{"compound": "CaMnMo2O8", "space_group": "I4/mmm", "method": "ML-r2SCAN+U+rVV10", "estimated E_gap [eV]": 2.90}
{"compound": "Ga7TiZr16O48", "space_group": "Fmmm", "method": "ML-r2SCANh", "estimated E_gap [eV]": 0.63}
{"compound": "CaMn(SeO4)2", "space_group": "I-4m2", "method": "ML-r2SCAN+U+rVV10", "estimated E_gap [eV]": 3.31}
{"compound": "C6H6ClN3", "space_group": "C2", "method": "ML-r2SCAN+rVV10", "estimated E_gap [eV]": 3.24}
{"compound": "Bi6SnTe10", "space_group": "P21212", "method": "ML-r2SCAN+rVV10", "estimated E_gap [eV]": 0.64}
{"compound": "DyMg2Ge2", "space_group": "P4/nmm", "method": "ML-r²SCAN", "remark": "4f levels left out", "estimated E_gap [eV]": 0.00}
{"compound": "Sc6Ti21MnCu5Pd3", "space_group": "R-3m", "method": "ML-r²SCAN", "estimated E_gap [eV]": 0.00}
{"compound": "Au4InPtBi2", "space_group": "P2/m", "method": "ML-r²SCAN", "estimated E_gap [eV]": 0.00}